Surrogate-model predictions

compound, theory, separation work [J m⁻²]
I-42d CdGeAs2(100) on P63/mmc CuAlO2(10-10), ML-predicted r²SCAN+rVV10, 0.78
R3m NiS(11-20) on I4/m Ti5Se4(110), ML-predicted r²SCAN+rVV10, 1.11